These calculated values have been blurred a little, so none is exact

Compound	Symmetry	Case	Theory	Remark	Result
bixbyite indium oxide	Ia3̄, cubic	Mg_In–Sn_In pair	approximate hybrid DFT (HSE06)	-	association energy for neutral pair from neutral constituents (energy released on pairing) 2.11 eV
zinc-blende GaP	F-43m	O on P's site next to a vacancy of Ga	approximate hybrid DFT (HSE06)	v_Ga can rearrange into a lower defect	association energy for O_P⁺ + Va_Ga²⁻ -> (O_P–Va_Ga)⁻ (energy released on pairing) 2.41 eV
HZO (HfZrO₄)	Pc, monoclinic	F_O–Oᵢ pair, atomically ordered alloy	approximate hybrid DFT (HSE06)	the host may rearrange around F_O–O_i(-3)	association energy for F_O⁻ + Oᵢ²⁻ -> (F_O–Oᵢ)³⁻ (energy released on pairing) 1.38 eV
rock salt magnesium oxide	-	B_Mg–Hᵢ pair	approximate hybrid DFT (HSE06)	at or just beyond a band edge in HSE06	(0/2-) transition level above the valence band 6.07 eV
tetragonal rutile tin dioxide	-	Ta_Sn–Zn_Sn pair	approximate hybrid DFT (HSE06)	-	(0/-) acceptor level above the valence band 0.54 eV
InGaZnO4	P2/m	Hf on In's site next to a vacancy of Ga, an ordered alloy	approximate hybrid DFT (HSE06)	Hf_In–v_Ga(+3) can rearrange into a lower defect; the host may rearrange around Hf_In–v_Ga(+3); Hf_In–v_Ga(+2) can rearrange into a lower defect; the host may rearrange around Hf_In–v_Ga(+2); Hf_In–v_Ga can rearrange into a lower defect	(3+/2+) triple donor level above the valence band 0.42 eV
alpha-gallium nitride	-	In_Ga–Va_N pair	approximate hybrid DFT (HSE06)	-	association energy for In_Ga⁰ + Va_N³⁺ -> (In_Ga–Va_N)³⁺ (energy released on pairing) 0.02 eV
hafnium silicate (HfSiO₄)	I4₁/amd, tetragonal	N_O–N_O pair	approximate hybrid DFT (HSE06)	-	(2+/+) double donor level above the valence band 2.25 eV
monoclinic zirconia	-	silicon–vacancy pair moving on the zirconium sublattice, -4 charge state	approximate hybrid DFT (HSE06)	-	barrier to migration along the (0 1 1̄) plane 4.69 eV
monoclinic gallium oxide	-	Be_Ga–Zn_Ga pair	approximate hybrid DFT (HSE06)	the host may rearrange around Be_Ga–Zn_Ga(+1)	association energy for Be_Ga⁰ + Zn_Ga⁺ -> (Be_Ga–Zn_Ga)⁺ (energy released on pairing) 0.89 eV
4H-silicon carbide	-	Al_Si–Oᵢ pair	approximate hybrid DFT (HSE06)	-	association energy for neutral pair from neutral constituents (energy released on pairing) 2.07 eV
ferroelectric orthorhombic hafnium oxide	-	F_O–La_Hf pair	approximate hybrid DFT (HSE06)	-	association energy for F_O⁻ + La_Hf⁻ -> (F_O–La_Hf)²⁻ (energy released on pairing) 0.39 eV